| formula | symmetry | functional | static dielectric constant |
|---|---|---|---|
| Na₃Ca₃AlP₄ | P6₃mc | ML-r²SCAN | 13.9 |
| Au₃YS₃ | I4₁22 | ML-r²SCAN | 13.0 |
| Ca2Mg4Bi3Sb5 | P21/m | ML-r2SCAN and r2SCAN+rVV10 | 26.7 |
| Ir2SnO6 | P-31m | ML-r2SCAN+rVV10 | 19.8 |
| sodium hexafluorotitanate | P321 | ML-r²SCAN | 6.24 |
| SrBe₃S₄ | Pmn2₁ | ML-r2SCAN and r2SCAN+rVV10 | 9.2 |
| KGaSiO₄ | P6₃/m | ML-r²SCAN | 6.34 |
| SrLaAlVO₆ | I4̄ | ML-r2SCAN+U and HSE06 | 34.5 |
| Sr2FeTaO6 | C2/m | ML-r2SCAN+U and HSE06 | 39.1 |
| MgCo6NiPdO15 | P1 | ML-r2SCAN+U and HSE06 | 11.0 |
| KTl₂InF₆ | I4/m | ML-r²SCAN | 19.2 |
| silver pertechnetate | P1 | ML-r²SCAN | 7.8 |